Neural-network predictions for possibly hypothetical materials

Task: estimate the ML-r2SCAN+rVV10 result for CuZn (110) deposited on WSi₂ (110) (remark: this method failed a lab check).
Answer: interface separation energy 3.06 J m-2